largely disordered AlHf/a-Al2O3; ML-DFT (r2SCAN) (remark: a learned potential made the glass); W_sep (unrelaxed) 3.0 J/m²
largely disordered Zr3Ca/a-ZrO2, interfacial oxygen 2 nm⁻²; ML-DFT (r2SCAN) (remark: a learned potential made the glass); W_sep (unrelaxed) 4.4 J/m²